Rough figures, taken from calculations and perturbed at random

approximate HSE06 predicts that the Sc_Hf-H_i complex in HfZrO4 in Pc (an ordered alloy) has an energy of the 0/-2 transition below the conduction band bottom of 0.99 eV.